tetragonal ordered CdTe$_{0.2}$S$_{0.8}$ (I$\bar{4}$, tetragonal) | ML-r2SCAN+rVV10 | conduction-band effective mass: 0.146 m_e
I41md NbP(001) on P3121 Te(10-10) | ML-r2SCAN+rVV10 with HSE06 band edges (remark: this method failed a lab check) | electron Schottky barrier: 0.36 eV
amorphous As12Ga6Ge3S79 | ML-r2SCAN+D3 (remark: a learned potential made the glass) | energy of formation: -0.08 eV per atom
ZnSTe (18.75% Te)/GaAsSb (6.25% Sb) interface, strained to Zn$_{0.375}$Mg$_{0.625}$S (001) | ML-HSE06+SOC (remark: this method failed a lab check) | electron barrier from ZnS$_{0.8125}$Te$_{0.1875}$ into GaAs$_{0.9375}$Sb$_{0.0625}$: -0.15 eV
tetragonal potassium tetrahydridozincate (I4/mmm, tetragonal) | ML-r²SCAN | high-frequency dielectric constant: 2.92
amorphous germanium-tellurium-sulfur (36 at.% Ge, 28 at.% Te and 36 at.% S) | ML-r2SCAN with HSE06's shift (remark: a learned potential made the glass; this method failed a lab check) | predicted Tauc gap energy E$_{T}$: 0.90 eV
ZnZrN2 (R-3m), Zr on Zn's site | ML-DD-RSH-CAM (remark: further charges may be stable) | (+/0) defect level above the top of the valence band: 2.41 eV
tetragonal LiY$_{2}$ScO$_{6}$ (I4$_{1}$/amd, tetragonal) | ML-r²SCAN | conduction-band effective mass: 1.30 m_e